- Ni5Ir3 (space group C2/c), (Ni_Ir + Ir_Ni) defect complex, charge: 0: ML-r²SCAN site-exchange energy for two neighboring atoms -0.2 eV
- Ca4AlO6 (space group R-3c), (Ca_Al + Al_Ca) defect complex, charge: 0: ML-r²SCAN site-exchange energy for two neighboring atoms 2.2 eV
- ordered In0.25Ga0.5Al0.25S (space group P3m1), (In_Al + Al_In) defect complex, charge: 0: ML-r²SCAN site-exchange energy for two neighboring atoms 0.3 eV
- Ir3PtSi4 (space group P21/m), Ir and Pt on each other's sites, charge: 0: ML-r²SCAN site-exchange energy for two neighboring atoms 0.0 eV